AgMg(110) coating on CaTiO₃(100) / ML-r2SCAN+rVV10 (remark: this method failed a lab check) / ideal work of separation 1.14 J/m²
Pb(001) on ZnTiO3(0001) (ilmenite structure) / ML-r2SCAN+rVV10 (remark: this method failed a lab check) / ideal work of separation 0.61 J/m²
CuZn(110) coating on MoSi-terminated Mo₅Si₃(110) / ML-r2SCAN+rVV10 (remark: this method failed a lab check) / ideal work of separation 3.38 J/m²
Ir(001) coating on diamond-structured C(001) / ML-r2SCAN+rVV10 (remark: this method failed a lab check) / ideal work of separation 4.55 J/m²
W(110) coating on Ti-terminated Ti₅Si₃(0001) / ML-r2SCAN+rVV10 (remark: this method failed a lab check) / ideal work of separation 4.15 J/m²
Ga(010) coating on Ni₂Si(101) / ML-r2SCAN+rVV10 (remark: this method failed a lab check) / ideal work of separation 2.74 J/m²
Os(0001) coating on Si₂N₂O(110) / ML-r2SCAN+rVV10 (remark: this method failed a lab check) / ideal work of separation 2.12 J/m²
CoAl(110) on Ga2O3(11−20) (corundum structure) / ML-r2SCAN+rVV10 (remark: this method failed a lab check) / ideal work of separation 1.96 J/m²
Ni(001) coating on Ta-terminated Ta₂B(001) / ML-r2SCAN+rVV10 (remark: this method failed a lab check) / ideal work of separation 5.60 J/m²
In(101) coating on Ti₂N(101) / ML-r2SCAN+rVV10 (remark: this method failed a lab check) / ideal work of separation 2.33 J/m²
Hf(0001) on MoB(110) (α-MoB structure) / ML-r2SCAN+rVV10 (remark: this method failed a lab check) / ideal work of separation 4.53 J/m²
Pd(111) coating on Ni₂B(101) / ML-r2SCAN+rVV10 (remark: this method failed a lab check) / ideal work of separation 4.07 J/m²